In place of calculations or measurements, all entries below give a machine-learned model's estimate of what the named method would yield. Some random noise has been added.

In this work, the defect binding energy (pair and separate parts all uncharged, positive means bound) for one Zn atom in an interstitial position as a nearest neighbour of one Pd atom in place of a host Si atom in SiGe at the surrogate HSE06 level is 2.3 eV.
Note that the surrogate r2SCAN+rVV10 relaxed interfacial work of separation for Pb(111) on Si-ended RuSi(111) (caesium chloride structure) with an amount of C equivalent to 0.89 ML where the two meet (remark: this method has passed no lab check, and failed one on pairs that react) is 1.02 J/m².
Surrogate HSE06 puts the neutral complex binding energy for bixbyite Y2O3 with Au at an interstitial site sitting right next to one Li atom in an interstitial position at 3.1 eV.
The surrogate r2SCAN functional places the minimum segregation energy (interface minus semiconductor interior, at the most favourable site) for Bi on a host lattice site in the interfacial region of Cr3Ge (A15)/SiGe(001) (remark: an idealized interface) at -1.40 eV.
This section concerns the V(110)/TiO2(100) (rutile structure) interface after the addition of 3.7e14 atoms/cm² of O (remark: not checked against measurements), whose relaxed interfacial work of separation in surrogate r2SCAN is 2.45 J/m².
